Approximate values from a learned model

Compound & Space group & System & Functional & Remark & Result \\
\hline
Na2NiH4 & P2/m & - & ML-DFT-r2SCAN & - & band gap pressure coefficient 8 meV/GPa \\
La-Ag-Cu compound La$_3$AgCu$_3$ & Imm2 & - & ML-DFT-r2SCAN & - & ε$_2$^inter(1 eV) 47.9 \\
I41/amd Mo2N(001) on I4/mcm Mo5Ge3(100) & - & - & ML-r2SCAN+rVV10 & - & shortest film–substrate distance 2.21 angstrom \\
Cu-Ag-Zn compound CuAg$_2$Zn$_3$ & P4/mmm & - & ML-DFT-r2SCAN & - & incompressibility K 114 GPa \\
YGa$_6$ on GaN(10-10) & - & - & ML-r2SCAN with HSE06 band edges & this method failed a lab check & p-type Schottky barrier 2.36 eV \\
La$_6$Cu$_7$Pd$_3$Pt$_4$W & P-3 & - & ML-DFT-r2SCAN & - & elastic tensor component C$_{13}$ 77 GPa \\
Li$_7$BePd$_3$F$_{21}$ (lithium beryllium palladium fluoride) & P-42$_1$m & - & ML-r2SCAN shifted to the HSE06 gap & - & photon energy hν at the 10 per micron onset of direct absorption 4.76 eV \\
Rh3HfGa2 & P2/m & - & ML-DFT-r2SCAN & - & ε$_2$^inter(0.5 eV) 32.7 \\
KGdMo$_2$O$_8$ (potassium gadolinium molybdenum oxide) & P2/c & at a temperature of 300 K & ML-DFT-r2SCAN & - & phonon thermal diffusivity D$_{ph}$ 0.57 mm²/s \\
BaSc$_4$SnTe$_6$S$_2$ & Cccm & at a temperature of 300 K & ML-r2SCAN+rVV10 & - & phonon thermal diffusivity D$_{ph}$ 0.72 mm²/s \\
ZrNiGe (zirconium nickel germanide) & P6$_3$mc & - & ML-DFT-r2SCAN & - & reflectance at 650 nm 51.6 % \\
BaYSi$_2$ (barium yttrium silicide) & Cmcm & - & ML-DFT-r2SCAN & - & elastic tensor component C$_{66}$ 37.5 GPa \\
Mn-Ag-Zn compound Mn$_2$AgZn$_9$ & P4/mmm & - & ML-DFT-r2SCAN & - & reflectance at 650 nm 67.1 % \\
Bi2MoO6 & Pca21 & - & ML-DFT-r2SCAN & - & (e$_{31}$,f²/ε)_max 15.25 GPa \\
BaTl$_4$Se$_7$ (barium thallium selenide) & Pmn2$_1$ & - & ML-r2SCAN with spin–orbit coupling & - & conduction-band spin-splitting coefficient α 0.2232 eV Å \\
ordered K$_2$SiTe$_{0.125}$Se$_{0.875}$S$_2$ & Cm & - & ML-r2SCAN+rVV10 and r2SCAN & - & elastic tensor component C$_{12}$ 12 GPa \\